Estimated by a model fitted to DFT

dinickel boride (101)/dizirconium silicide (101) was studied in ML-r2SCAN+rVV10, where its ideal work of separation equals 4.16 J/m^2.